Estimated by a model fitted to DFT

- zinc-blende ZnTe, C hopping between interstitial positions, charge state -2: ML-estimated DFT-r2SCAN migration barrier 0.8 eV
- diamond-cubic C, V_{C}-mediated As_{C} diffusion, charge state -1: ML-DFT-HSE06 migration barrier 8.7 eV
- fluorite-type CoSi₂, V_{Si}-mediated W_{Si} diffusion: estimated DFT-r2SCAN migration barrier 2.25 eV
- Mo (Im-3m), B migration by the vacancy mechanism, bcc, on Mo's site, paired with a vacancy of Mo: ML-predicted DFT-r2SCAN migration barrier 1.4 eV